Calculated results with some random noise added

We ran approximate HSE06 on Si on Zr's site next to Y on Zr's site in monoclinic ZrO2 (remark: some electrons of Si_Zr–Y_Zr(-3) may be the host's own; some electrons of Si_Zr(-2) may be the host's own) and found that its binding energy of the -3 complex is -0.19 eV.
When a nearest-neighbor pair of a Ga atom at an interstitial site and Ca substituting for Ga in monoclinic Ga2O3 is calculated with approximate HSE06, the transition level above valence band (+2/0) is 4.21 eV.
When the nearest-neighbour configuration of P on the Si sublattice and one P atom in place of a host Si atom in ZrSiO4 (I41/amd) is calculated with approximate HSE06, the pair binding energy (P_Si(+1) + P_Si(+1) → P_Si–P_Si(+2)) is -0.24 eV.
We ran approximate HSE06 on Sr on La's site next to interstitial H in A-La2O3 and found that its binding energy (positive if they attract) (between neutral defects) is 4.38 eV.
We ran approximate HSE06 on Zn on the Al site beside a C atom occupying an Al site in corundum (Al2O3) and found that its fixed-charge binding energy (q = +1) is 0.32 eV.
When B on Si's site next to interstitial C in silicon is calculated with approximate HSE06, the complex binding energy for total charge +1 is 1.71 eV.
We ran approximate HSE06 on one Si atom in place of a host Al atom immediately neighbouring the H_i defect in zinc-blende AlAs and found that its transition level above valence band (+2/0) is 0.81 eV.
When the Ga-on-As substitution with the Te-on-As substitution as its nearest neighbour in zinc-blende GaAs is calculated with approximate HSE06, the +1/0 thermodynamic level (from VBM) is 0.01 eV.
We ran approximate HSE06 on the nearest-neighbour configuration of one F atom in an interstitial position and Bi on the Ge sublattice in diamond-cubic Ge (Fd-3m) and found that its binding energy in the neutral charge state is 1.33 eV.
We ran approximate HSE06 on Sn on Hf's site next to Zr on Hf's site in monoclinic HfO2 and found that its Fermi-level-dependent binding energy at the host's own trapped hole's level is 0.08 eV.
We ran approximate HSE06 on the O_C-P_C complex in 4H-SiC (P63mc) and found that its energy gain upon O_C(+2) + P_C(+1) → O_C–P_C(+3) is -0.77 eV.
When the 1NN complex of interstitial H with In occupying one Sn site in rutile SnO2 (P42/mnm) is calculated with approximate HSE06, the defect-pair binding energy for In_Sn(0) + H_i(+1) → In_Sn–H_i(+1) is 0.16 eV.